Within ML-r2SCAN+rVV10 shifted to the HSE06 gap, C26H28S4O10 (P-1) is found to have a refractive-index anisotropy at 589 nm of 0.40.
Within ML-r2SCAN+U shifted to the HSE06 gap, Cu(BrO3)2 (P21, No. 4) is found to have a refractive-index anisotropy at 589 nm of 0.151.
Within ML-r2SCAN+U shifted to the HSE06 gap, Li3Fe2(VO4)3 (P21, No. 4) is found to have a refractive-index anisotropy at 589 nm of 0.057.
Within ML-r2SCAN shifted to the HSE06 gap, Ac2W3O12 (C2/c) is found to have a refractive-index anisotropy at 589 nm of 0.056.
C26H38CuN4Te8 (P1) was studied in ML-r2SCAN+rVV10 shifted to the HSE06 gap, where its refractive-index anisotropy at 589 nm equals 0.55.
InPdAsS4 (I4/mcm, No. 140) was studied in ML-r2SCAN+rVV10 shifted to the HSE06 gap, where its refractive-index anisotropy at 589 nm equals 0.52.
Rb3KNa2H6 (P-3m1) was studied in ML-r2SCAN shifted to the HSE06 gap, where its refractive-index anisotropy at 589 nm equals 0.0049.
ScZrSbO6 (P42nm, No. 102) was studied in ML-r2SCAN shifted to the HSE06 gap, where its refractive-index anisotropy at 589 nm equals 0.107.
Within ML-r2SCAN shifted to the HSE06 gap, MnY2S4 (Pnma, No. 62) is found to have a refractive-index anisotropy at 589 nm of 0.050.
Within ML-r2SCAN+U shifted to the HSE06 gap, YMn2AlNiF13 (P-1, No. 2) is found to have a refractive-index anisotropy at 589 nm of 0.126.
Na3YU2Se6 (C2/m, No. 12) was studied in ML-r2SCAN+rVV10 shifted to the HSE06 gap, where its refractive-index anisotropy at 589 nm equals 0.63.
Si14H10Cl2O4 (C2/c, No. 15) was studied in ML-r2SCAN+rVV10 shifted to the HSE06 gap, where its refractive-index anisotropy at 589 nm equals 0.28.
Within ML-r2SCAN shifted to the HSE06 gap, Cu2(OH)3Br (C2/m, No. 12) is found to have a refractive-index anisotropy at 589 nm of 0.141.
Within ML-r2SCAN+rVV10 shifted to the HSE06 gap, Si14H4N4O2S2 (P21/c, No. 14) is found to have a refractive-index anisotropy at 589 nm of 0.35.
Within ML-r2SCAN shifted to the HSE06 gap, RbZrO2F (P21/m, No. 11) is found to have a refractive-index anisotropy at 589 nm of 0.136.
Within ML-r2SCAN shifted to the HSE06 gap+SOC, PbLa2I2 (P-3m1, No. 164) is found to have a refractive-index anisotropy at 589 nm of 0.58.
Within ML-r2SCAN+rVV10 shifted to the HSE06 gap, NdGa3Br12 (P3121, No. 152) is found to have a refractive-index anisotropy at 589 nm of 0.0109.
B8H4Cu3ScN8 (C2/m, No. 12) was studied in ML-r2SCAN+rVV10 shifted to the HSE06 gap, where its refractive-index anisotropy at 589 nm equals 0.222.
NiTc2O8 (C2/m, No. 12) was studied in ML-r2SCAN+U shifted to the HSE06 gap, where its refractive-index anisotropy at 589 nm equals 0.057.
Within ML-r2SCAN+U shifted to the HSE06 gap, CaTiO3 (Cm, No. 8) is found to have a refractive-index anisotropy at 589 nm of 0.062.
C9H6O8Cd2 (P-1, No. 2) was studied in ML-r2SCAN+rVV10 shifted to the HSE06 gap, where its refractive-index anisotropy at 589 nm equals 0.30.
Within ML-r2SCAN+rVV10 shifted to the HSE06 gap, Mo16H10F10KNO (P-1, No. 2) is found to have a refractive-index anisotropy at 589 nm of 0.57.
Within ML-r2SCAN+rVV10 shifted to the HSE06 gap, SGe2As2 (P42mc) is found to have a refractive-index anisotropy at 589 nm of 0.40.
C15H16N2O (P-1, No. 2) was studied in ML-r2SCAN+rVV10 shifted to the HSE06 gap, where its refractive-index anisotropy at 589 nm equals 0.42.
CsRb2La3Ge3Se12 (Cc, No. 9) was studied in ML-r2SCAN+rVV10 shifted to the HSE06 gap, where its refractive-index anisotropy at 589 nm equals 0.077.
La4MoOSe6 (C2, No. 5) was studied in ML-r2SCAN shifted to the HSE06 gap, where its refractive-index anisotropy at 589 nm equals 0.36.
BaTiS3 (Pnma) was studied in ML-r2SCAN+rVV10 shifted to the HSE06 gap, where its refractive-index anisotropy at 589 nm equals 0.50.
C15H10ClN3O5 (P-1, No. 2) was studied in ML-r2SCAN+rVV10 shifted to the HSE06 gap, where its refractive-index anisotropy at 589 nm equals 0.64.
Within ML-r2SCAN shifted to the HSE06 gap, Li7Np7UPa8ZnO48 (C2, No. 5) is found to have a refractive-index anisotropy at 589 nm of 0.050.
In24SnSi23O72 (P312, No. 149) was studied in an ML model of an independent-particle absorption spectrum (r2SCAN, shifted to HSE06's gap), where its refractive-index anisotropy at 589 nm equals 0.047.
Within ML-r2SCAN shifted to the HSE06 gap, Ba2H3I (P-3m1, No. 164) is found to have a refractive-index anisotropy at 589 nm of 0.040.
Cs3V5O14 (P31m) was studied in ML-r2SCAN shifted to the HSE06 gap, where its refractive-index anisotropy at 589 nm equals 0.128.